Values estimated by a neural network (not first-principles results):

compound	functional	remark	predicted Tauc gap [eV]
amorphous 68Al₂O₃·32Ta₂O₅	ML-r2SCAN with HSE06's shift	a learned potential made the glass; this method failed a lab check	4.98